## InAlN (In content 6.25%)/AlGaN (Al content 25%) heterojunction, strained to GaN (0001)
ML-HSE06 + spin-orbit coupling results
remark: this method failed a lab check
Ev(In₀.₀₆₂₅Al₀.₉₃₇₅N) - Ev(Al₀.₂₅Ga₀.₇₅N): -0.35 eV